ML estimates for known or invented materials (not simulated directly):

Sb8Zn (I4/mmm); ML-r2SCAN; worst-axis resistivity scaling figure of merit ρ_0 × λ 11.6 ×10⁻¹⁶ Ω m²
trigonal RbNaMg2H6 (P-3, #147); ML-r2SCAN shifted to the HSE06 gap; long-wavelength index of refraction 1.74
triclinic Cr3InPd6S7 (P1, #1); ML-r2SCAN; mass-specific isochoric heat capacity at 298 K 0.340 J g⁻¹ K⁻¹
KRbCl4 (C2/c); ML-r2SCAN; r2SCAN band gap without spin-orbit coupling 2.95 eV
cubic CaAlV11Co3Cu4 (F-43m, #216); ML-r2SCAN; ν 0.323
rhombohedral Th2H2TeS2 (R-3m, #166); ML-GW (G₀W₀@r2SCAN); estimated band gap with SOC 3.34 eV
orthorhombic RbAsO3 (Pbcn, #60); ML-r2SCAN shifted to the HSE06 gap; direct optical absorption onset E_onset at 10 μm⁻¹ 6.50 eV
orthorhombic Mn4Ge2Sb2Pb2O15 (Imma, #74); ML-r2SCAN+U; phonon free energy at 298 K 30 meV/atom